Crystal  Symmetry  Method  Result
MgCdBe2Te4  I-42m  ML-r2SCAN  estimated dE_g^dir/d ln V 1.31 eV
BaFeMnP2  #119  ML-r2SCAN  spin polarization at the Fermi level 82 %
Br6Cl6CsNbW  #15  ML-r2SCAN  r²SCAN energy gap without spin-orbit interaction 1.26 eV
FeLaSn4W6  #69  ML-r2SCAN  magnetization M 0.001 Bohr magnetons per atom
AsPdSr  #109  ML-r2SCAN  vibrational free energy at 100 K 15.6 meV atom⁻¹
Y3RhAu2  P4/mmm  ML-r2SCAN  interband ε2 at 1.25 eV 11.6
Li5CrBr8  Cmmm  ML-r2SCAN+U shifted to the HSE06 gap  photovoltaic efficiency limit of a 0.5 μm film from direct optical transitions 1.5 %
C4H7Br3O  #29  ML-r2SCAN+rVV10 shifted to the HSE06 gap  direct absorption edge (α = 1 μm⁻¹) 4.82 eV